Machine-learning estimates, not calculations

We ran estimated r2SCAN+rVV10 on I4/mmm Y2BiO2(001) on Fd-3m LaPt2(100) and found that its work of separation (WoS) is 2.51 J m-2.
We ran estimated r2SCAN+rVV10 on a film of CdAs₂(100) on BaAgP(0001) and found that its work of separation (WoS) is 1.77 J m-2.
When P63/mmc Mg(10-11) on P42/ncm AuI(001) is calculated with estimated r2SCAN+rVV10 (remark: this method failed a lab check: work of separation), the work of separation (WoS) is 0.28 J m-2.
When Pm-3m NdCd(111) on I4/mcm Mo5Si3(101) is calculated with estimated r2SCAN+rVV10, the work of separation (WoS) is 3.08 J m-2.
We ran estimated r2SCAN+rVV10 on I4/mmm In(101) on Fm-3m Li2S(110) (remark: this method failed a lab check: work of separation) and found that its work of separation (WoS) is 0.45 J m-2.
When a film of CuAl₂(110) on Y₅Si₃(0001) is calculated with estimated r2SCAN+rVV10, the work of separation (WoS) is 2.9 J m-2.
We ran estimated r2SCAN+rVV10 on a film of BaSrTi₂O₆(110) [perovskite (100)] on CsPbCl₃(100) and found that its work of separation (WoS) is 1.17 J m-2.
When Im-3m Na(110) on Fm-3m LaTe(100) is calculated with estimated r2SCAN+rVV10, the work of separation (WoS) is 0.43 J m-2.
When P6/mmm LaCu2(10-11) on Pnma LaRhO3(001) is calculated with estimated r2SCAN+rVV10 (remark: this method failed a lab check: work of separation), the work of separation (WoS) is 3 J m-2.
When a film of WP₂(010) on SnSe₂(0001) is calculated with estimated r2SCAN+rVV10 (remark: this method failed a lab check: work of separation), the work of separation (WoS) is 0.25 J m-2.
When Pm-3m ZrRu(111) on P6/mmm YSi2(11-20) is calculated with estimated r2SCAN+rVV10, the work of separation (WoS) is 3.9 J m-2.
We ran estimated r2SCAN+rVV10 on a film of NbSe₂(0001) on Pt₂Ge₃(100) and found that its work of separation (WoS) is 1.66 J m-2.
We ran estimated r2SCAN+rVV10 on a film of TaNi₂(110) on Cu₃Al(100) and found that its work of separation (WoS) is 4.08 J m-2.
We ran estimated r2SCAN+rVV10 on a film of TiB(001) on TiAl₃(001) and found that its work of separation (WoS) is 3.88 J m-2.
When a film of LiTl(110) on HfN(100) is calculated with estimated r2SCAN+rVV10, the work of separation (WoS) is 1.33 J m-2.
We ran estimated r2SCAN+rVV10 on P-43m Cu3TaTe4(110) on Fm-3m Rb2O(110) and found that its work of separation (WoS) is 0.76 J m-2.